Surrogate-model predictions

| compound | method | work of separation [J/m²] |
|---|---|---|
| cubic C(110)/hexagonal GaS(0001) | ML-estimated r2SCAN+rVV10 | 0.33 |
| P63/mmc TaS2(0001) on Im-3m Ta(100) | ML-estimated r2SCAN+rVV10 | 3.15 |